At the ML-DFT (r2SCAN) level, a (10-14) slab of ScPaC₂ in R-3m, no. 166 shows an adsorption energy E_ads of H at the r2SCAN level of -1.0 eV.